Wherever a method is named below, the value is a machine-learned estimate of what it would give, not a calculation or measurement. Some random noise has been added.

Here the neutral-state binding energy for SiGe containing the La_Si substitutional defect and vanadium on the Ge sublattice as nearest neighbours is given by ML-HSE06 as 3.09 eV.
The ML-HSE06 prediction for the pair binding energy (neutral charge states, negative if unbound) of the Zn interstitial with Mn on the Si sublattice as its nearest neighbour in Si is 2.5 eV.
Q: What is the ML-HSE06 neutral-interstitial binding energy for C at an interstitial site attached to a vacancy with three N on neighbouring lattice sites in Ge (Fd-3m)? A: 3.6 eV.
With exchange and correlation described by ML-HSE06, the binding energy (energy released when two neutral defects form a neutral pair) for the nearest-neighbour pair of O at an interstitial site and the F_i defect in SiGe (F-43m) is 1.2 eV.
In ML-HSE06, the interstitial detachment energy (cost of moving the added interstitial far from the cluster, all species neutral) associated with a vacancy decorated with four Mg on adjacent substitutional sites in Si with a single Sc interstitial attached is 2.6 eV.
This section concerns a pair of adjacent defects in SiGe comprising S at a site normally held by Ge and a single Ru atom replacing Si (remark: all defects neutral), whose pair binding energy in ML-HSE06 is 2.5 eV.
If you need the defect-pair binding energy (all species neutral, positive for attraction) for O on the Ge sublattice with substitutional Ca as its nearest neighbour in germanium, ML-HSE06 gives about 3.3 eV.
